Estimates, from a fitted model

Columns: ML-estimated Debye temperature Θ_D [K]; ML-estimated atomic volume Ω [Å³]; ML-estimated melting point [K]
Fe₄Pt₈Y | 280 15.30 1750
NdNi₄Si₄ | 464 14.01 1658
Fm3̄m BMg₂₃Pr₆ | 294 25.4 979
I4/mmm Bi₂Fe₂Mn | 183 19.34 1067
P6/mmm Ta₀.₂Mo₀.₈B₂ | 693 8.52 2635
Ia-3d Hg3Cr2(SiO4)3 | 401 11.20 1464
LaPt₄Sn₁₂ | 195 23.5 1168
GeHfPd | 336 16.68 1919